Rough figures, taken from calculations and perturbed at random

monoclinic ZrO2, C on the O sublattice adjacent to Ta occupying one Zr site
functional: approximate HSE06
remark: the host may rearrange around C_O–Ta_Zr(+7); C_O–Ta_Zr(+7) may not be converged
distance of the +7/+5 level below the conduction band: 3.37 eV

monoclinic HfO2, Ti on Hf's site next to a vacancy of O
functional: approximate HSE06
CBM-referenced depth of ε(0/-1): 1.78 eV

α-quartz SiO2, N on O's site next to Sn on Si's site
functional: approximate HSE06
(0/-1) level measured from the valence band maximum: 2.85 eV

wurtzite ZnO, N-on-O substitution directly beside Mg occupying one Zn site
functional: approximate HSE06
binding energy (positive if they attract) (between neutral defects): -0.61 eV

4H-SiC, B on C's site next to Cl on C's site
functional: approximate HSE06
binding energy of the pair in charge state -2: -0.07 eV

bixbyite In2O3 [Ia-3], F on O's site next to interstitial H
functional: approximate HSE06
stabilization energy of the pair in F_O(+1) + H_i(+1) → F_O–H_i(+2): -0.56 eV

BN [F-43m], O on the N site beside O on the N site
functional: approximate HSE06
binding energy (Fermi level at mid-gap): -0.66 eV

zircon-type HfSiO4, La_Hf-Si_Hf pair
functional: approximate HSE06
remark: the host may rearrange around La_Hf–Si_Hf(+1)
location of ε(+2/+1) above the valence band edge: 0.17 eV